Wherever a method is named below, the value is a machine-learned estimate of what it would give, not a calculation or measurement. Some random noise has been added.

Using estimated HSE, we find that the E_bind for neutral defects (energy cost of separating the pair) for the complex formed by P substituting for Ge and an interstitial B atom in zincblende SiGe (F4̄3m, #216, ordered alloy) is 1.4 eV.
The estimated HSE functional places the association energy (positive = bound) for neutral pair from neutral constituents for the (Cr_i + Ta_i) complex in Si-I at 1.0 eV.
Next is interstitial Cu added to a vacancy decorated with four Mg on adjacent substitutional sites in elemental silicon-I, where estimated HSE puts the attachment energy (one extra neutral interstitial joining a neutral cluster, positive if bound) at about 2.11 eV.
The short answer is that the estimated HSE binding energy of the complex for neutral defects (positive = bound) for a Ni interstitial defect paired with a Pd interstitial defect (Ni_i–Pd_i) in Si-I is 1.2 eV.
The binding energy of the complex for neutral defects (positive = bound) obtained with estimated HSE for N on Si's site next to Nb on Ge's site in zinc-blende SiGe (F-43m, an ordered alloy) is 2.4 eV.
Within the estimated HSE approximation, the neutral-interstitial binding energy for the Ni_i defect attached to a single Mg3V defect in diamond-cubic Ge takes the value 1.7 eV.
